Learned estimates of DFT results for real and hypothetical materials (not first-principles results):

| crystal | symmetry | theory | coefficient α of the SOC-induced valence-band spin splitting [eV Å] |
|---|---|---|---|
| ZrSc3Na3S8 | Fmmm, #69 | ML-r²SCAN + spin-orbit coupling | 0.0000 |
| HgCo2S4 | Fd-3m | ML-r²SCAN + spin-orbit coupling | 0.0000 |
| Na8H2Br3Cl3 | P1, #1 | ML-r²SCAN + spin-orbit coupling | 0.0759 |
| H4C7SeSBr | P21/c, #14 | ML-r²SCAN + spin-orbit coupling | 0.0000 |
| La2NaKBr8 | Pm, #6 | ML-r²SCAN + spin-orbit coupling | 0.0831 |
| LaPS4 | P-1, #2 | ML-r²SCAN + spin-orbit coupling | 0.0000 |
| HfMgN2 | R-3m, #166 | ML-r²SCAN + spin-orbit coupling | 0.0000 |
| Sn2PbRb2O4 | C2/m, #12 | ML-r²SCAN + spin-orbit coupling | 0.0000 |
| TbTlF4 | P3m1, #156 | ML-r²SCAN + spin-orbit coupling | 0.0922 |
| Ga2HgSe3S | P1, #1 | ML-r²SCAN + spin-orbit coupling | 0.1838 |
| IrSnF5 | C2/c, #15 | ML-r²SCAN + spin-orbit coupling | 0.0000 |
| Mo10H9Cl4P3Hf | P-1 | ML-r²SCAN + spin-orbit coupling | 0.0000 |
| AgC3N2H6P | P-1 | ML-r²SCAN + spin-orbit coupling | 0.0000 |
| BiBa3N2 | Pmc21, #26 | ML-r²SCAN + spin-orbit coupling | 0.2016 |
| CdRb3Cs3Cl8 | R-3m, #166 | ML-r²SCAN + spin-orbit coupling | 0.0000 |
| La3Ag3SiS8 | P42/mbc, #135 | ML-r²SCAN + spin-orbit coupling | 0.0000 |